Estimated by a model fitted to DFT

ML-estimated HSE06 predicts that the Fe–Li complex (Fe_i–Li_Si) in α-quartz silicon(IV) oxide (remark: shallow levels aren't counted) has a transition level ε(2+/+) measured from the VBM of 0.07 eV.
ML-HSE06 predicts that Zn on Ga's site next to interstitial Co in wurtzite GaN [P63mc] (remark: shallow levels aren't counted) has a transition level ε(2+/+) measured from the VBM of 0.53 eV.
ML-estimated HSE06 predicts that the Ta–K complex (Ta_Mo–K_Mo) in 2H-molybdenum(IV) sulfide (remark: shallow levels aren't counted) has a transition level ε(+/0) measured from the VBM of 0.08 eV.
ML-predicted HSE06 predicts that the Mg–As complex (Mg_Zn–As_Zn) in zinc monoxide has an E_b (E_F = E_v + E_g/2, positive = bound) of 0.02 eV.
estimated HSE06 gives V_Ge-mediated Sn_Ge diffusion in germanium (net charge 0) a migration barrier of 1.08 eV.
ML-HSE06 gives Ar migration by the interstitial mechanism in Cu2O [Pn-3m] (cuprite, charge 0) a migration barrier of 0.36 eV.
ML-estimated r2SCAN gives S interstitial migration in indium monophosphide (doubly positive) a migration barrier of 1.29 eV.
ML-estimated HSE06 gives the N–Sn complex (N_i–Sn_Si) in sinoite (disilicon dinitride oxide) an E_b (p-type limit, E_F = E_v, positive = bound) of 0.3 eV.
surrogate HSE06 gives the Si–Cl complex (Si_B–Cl_N) in hexagonal boron nitride an E_b (p-type limit, E_F = E_v, positive = bound) of -1.67 eV.
ML-predicted HSE06 predicts that Sb interstitial migration in aluminium nitride (triply positive) has a migration barrier of 2.05 eV.
ML-predicted HSE06 gives Pd interstitial migration in tetragonal zirconium(IV) silicate [I41/amd, No. 141] (zircon-type, singly positive) a migration barrier of 0.3 eV.
surrogate r2SCAN predicts that V_Ta-mediated C_Ta diffusion in cubic elemental tantalum [Im-3m, No. 229] (bcc) has a migration barrier of 1.42 eV.
estimated HSE06 gives the Sn–Ag complex (Sn_Ga–Ag_Ga) in gallium monoarsenide an E_b (neutral pair from neutral constituents, positive = bound) of 1.45 eV.
estimated HSE06 gives the Ta–Cu complex (Ta_Hf–Cu_Hf) in o-hafnium dioxide [Pca21, No. 29] an E_b ((Cu_Hf–Ta_Hf)^{8-} formed from Cu_Hf^{3-} + Ta_Hf^{5-}, positive = bound) of -1.36 eV.
surrogate r2SCAN gives V_Ga-mediated La_Ga diffusion in monoclinic gallia [C2/m, No. 12] (β-phase, triply negative) a migration barrier of 2.33 eV.
ML-predicted HSE06 gives the Sr–Ga complex (Sr_Hf–Ga_Hf) in zircon-type hafnium(IV) silicate an E_b ((Ga_Hf–Sr_Hf)^{3-} formed from Ga_Hf^{-} + Sr_Hf^{2-}, positive = bound) of -0.35 eV.
ML-estimated HSE06 gives the In–Al complex (In_Ti–Al_Ti) in anatase titanium(IV) oxide an E_b ((Al_Ti–In_Ti)^{+} formed from Al_Ti^{0} + In_Ti^{+}, positive = bound) of 0.69 eV.
estimated HSE06 predicts that the Sb–P complex (Sb_Si–P_Si) in 4H-carborundum has an E_b ((P_Si–Sb_Si)^{2+} formed from P_Si^{+} + Sb_Si^{+}, positive = bound) of -0.43 eV.
surrogate HSE06 gives the Zn–Sb complex (Zn_Zr–Sb_Hf) in monoclinic ordered Hf0.5Zr0.5O2 [Pc, No. 7] (chemically ordered alloy) an E_b ((Sb_Hf–Zn_Zr)^{2+} formed from Sb_Hf^{+} + Zn_Zr^{+}, positive = bound) of 0.18 eV.
ML-estimated HSE06 predicts that Ba on Zr's site next to N on O's site in monoclinic ZrO2 [P21/c] has an E_b ((Ba_Zr–N_O)^{0} formed from Ba_Zr^{2-} + N_O^{2+}, positive = bound) of 1.82 eV.
ML-predicted HSE06 predicts that the O–N complex (O_i–N_i) in zincblende zinc(II) sulfide [F-43m, No. 216] has an E_b (neutral pair from neutral constituents, positive = bound) of 0.9 eV.
estimated HSE06 gives the P–Fe complex (P_Sn–Fe_Sn) in tetragonal rutile tin(IV) oxide an E_b ((Fe_Sn–P_Sn)^{3+} formed from Fe_Sn^{2+} + P_Sn^{+}, positive = bound) of -0.12 eV.
ML-estimated HSE06 gives P interstitial migration in aluminium arsenide (singly positive) a migration barrier of 0.77 eV.
surrogate HSE06 predicts that the Zn–Y complex (Zn_Ga–Y_Ga) in CuAu-type In0.5Ga0.5As (chemically ordered alloy) (remark: shallow levels aren't counted) has a transition level ε(0/-) measured down from the CBM of 0.58 eV.